Ni12ZnIr3 in P4/mmm / ML-r2SCAN meta-GGA / ρλ: 9.0 ×10⁻¹⁶ Ω m²
monoclinic Ba4SiGe3Pd2Rh2 in P2/c / ML-r2SCAN+rVV10 / ρλ: 34.0 ×10⁻¹⁶ Ω m²
tetragonal scandium zirconium antimonide ScZr3Sb2 in I4mm / ML-r2SCAN meta-GGA / ρλ: 16.3 ×10⁻¹⁶ Ω m²
orthorhombic Sc-Ni-Zn compound Sc6Ni5Zn in Immm / ML-r2SCAN meta-GGA / ρλ: 9.4 ×10⁻¹⁶ Ω m²
Ti2Zr4Ru3As3 in C2/c / ML-r2SCAN meta-GGA / ρλ: 24.6 ×10⁻¹⁶ Ω m²
TaV6Ga4 in R-3m / ML-r2SCAN meta-GGA / ρλ: 25.6 ×10⁻¹⁶ Ω m²
orthorhombic calcium palladium telluride Ca3Pd7Te2 in Cmmm / ML-r2SCAN meta-GGA / ρλ: 23.7 ×10⁻¹⁶ Ω m²
orthorhombic Ti-Al-Pd-W compound Ti3Al5Pd14W2 in Amm2 / ML-r2SCAN meta-GGA / ρλ: 23.9 ×10⁻¹⁶ Ω m²
ThPt12 in R-3m / ML-r2SCAN meta-GGA / ρλ: 11.0 ×10⁻¹⁶ Ω m²
hexagonal Cr-Hf compound CrHf2 in P6_3/mmc / ML-r2SCAN meta-GGA / ρλ: 28.1 ×10⁻¹⁶ Ω m²
orthorhombic Mn-Pt-Zn compound MnPtZn in Imm2 / ML-r2SCAN meta-GGA / ρλ: 14.2 ×10⁻¹⁶ Ω m²
orthorhombic molybdenum cobalt germanide MoCo2Ge3 in Pmc2_1 / ML-r2SCAN meta-GGA / ρλ: 27.0 ×10⁻¹⁶ Ω m²